ML estimates for real and hypothetical materials (not first-principles results):

Calculations on PdNiAl₆Nb₄ [No. 187] with ML-DFT (r2SCAN) yield a log moment slope with log volume of 4.6.
Calculations on Pd₈CoSe₈ [No. 81] with ML-DFT (r2SCAN) yield a log moment slope with log volume of 1.2.
Calculations on Mn₂Ta₂Sr₂As₃ [No. 164] with ML-DFT (r2SCAN) yield a log moment slope with log volume of 0.7.
With ML-r2SCAN+U, we obtain for CrMgCa₂O₆ [No. 14] a log moment slope with log volume of 0.9.
Calculations on Ga₂Ni₂O₅ [No. 63] with ML-r2SCAN+U yield a log moment slope with log volume of 0.0.
With ML-DFT (r2SCAN), we obtain for Sn₅Co₂Sc₄ [No. 10] a log moment slope with log volume of 2.1.
With ML-r2SCAN+rVV10, we obtain for CuNi₂O₃ [No. 11] a log moment slope with log volume of 0.2.
Calculations on Zn₄PtNi₃ [No. 166] with ML-DFT (r2SCAN) yield a log moment slope with log volume of 5.8.
With ML-DFT (r2SCAN), we obtain for Rh₁₂Ni₃Fe₃Be₁₀Zr₈ [No. 187] a log moment slope with log volume of 1.2.
With ML-DFT (r2SCAN), we obtain for CuMn₄Sr₂SiGe₂ [No. 107] a log moment slope with log volume of 0.5.
With ML-DFT (r2SCAN), we obtain for AlZn₆Mn [No. 123] a log moment slope with log volume of 0.7.
Calculations on Pt₁₂Ni₈Sr₅ [No. 11] with ML-DFT (r2SCAN) yield a log moment slope with log volume of 1.3.
Calculations on CeZn₃Ge₂PtAu₄ [No. 115] with ML-DFT (r2SCAN) yield a log moment slope with log volume of 0.7.
With ML-DFT (r2SCAN), we obtain for RhMnLa₂O₆ [No. 148] a log moment slope with log volume of 0.3.
With ML-DFT (r2SCAN), we obtain for Mn₄Y₃Ge₄ [No. 71] a log moment slope with log volume of 0.6.
Calculations on Cr₂Si₂SnPbO₁₂ [No. 102] with ML-r2SCAN+U yield a log moment slope with log volume of 0.7.
With ML-r2SCAN+U, we obtain for IrZnSbO₆ [No. 102] a log moment slope with log volume of 0.4.
With ML-DFT (r2SCAN), we obtain for Au₄Ru₂SnNb [No. 227] a log moment slope with log volume of 3.7.
Calculations on La10Eu5Zr3Ru6O36 [Cmm2] with ML-DFT (r2SCAN) yield a log moment slope with log volume of 0.1.
Calculations on RuCa₃N₃ [No. 176] with ML-DFT (r2SCAN) yield a log moment slope with log volume of 0.5.
With ML-DFT (r2SCAN), we obtain for V₂PdBaO₈ [No. 147] a log moment slope with log volume of 0.1.
Calculations on Mo₁₂Cr₁₀Mg₅ [No. 139] with ML-DFT (r2SCAN) yield a log moment slope with log volume of 2.6.
With ML-r2SCAN+U, we obtain for MoInCdF₆ [No. 163] a log moment slope with log volume of 0.0.
Calculations on Ni₂RhBa₃ [No. 137] with ML-r2SCAN+rVV10 yield a log moment slope with log volume of 0.0.
Calculations on GaCu [No. 12] with ML-DFT (r2SCAN) yield a log moment slope with log volume of 1.3.
With ML-DFT (r2SCAN), we obtain for Pb₂IrGaTb₂ [No. 194] (remark: 4f moments left out) a log moment slope with log volume of 1.4.
With ML-DFT (r2SCAN), we obtain for HfCrCoO₆ [No. 163] a log moment slope with log volume of 0.4.
With ML-DFT (r2SCAN), we obtain for RuCrGaO₆ [No. 102] a log moment slope with log volume of 0.9.
With ML-DFT (r2SCAN), we obtain for Pt9CuSn2 [P4/mmm] a log moment slope with log volume of 2.9.
With ML-DFT (r2SCAN), we obtain for MnSm₂SrSe₅ [No. 140] (remark: 4f moments left out) a log moment slope with log volume of 0.1.
Calculations on RuRb₂Cl₆ [No. 12] with ML-r2SCAN+rVV10 yield a log moment slope with log volume of 0.1.
Calculations on MnGa₂Ge [No. 63] with ML-DFT (r2SCAN) yield a log moment slope with log volume of 1.5.